# Neural-network predictions for known or invented materials (not calculations)

We ran ML-r2SCAN+rVV10 on ordered PuOBr0.5Cl0.5 (space group P4mm) and found that its Debye temperature is 234 K. We ran ML-r²SCAN on Rh2CrGa (space group I4/mmm) and found that its imaginary dielectric function ε_2 (interband only) at 5 eV is 8.3. We ran ML-r²SCAN on a-Fe0.7Ta0.14B0.16 (remark: a learned potential made the glass) and found that its average coordination number is 12. We ran ML-r²SCAN on Ag2 As4 La2 Ni1 (space group R-3m) and found that its reflectance at 550 nm is 44 %.